ML estimates for real and hypothetical materials (not simulated directly):

Calculations on rhombohedral Sr2Mg2As2Se (R-3m) with ML-r²SCAN yield a crystal density of 4.0 g cm⁻³.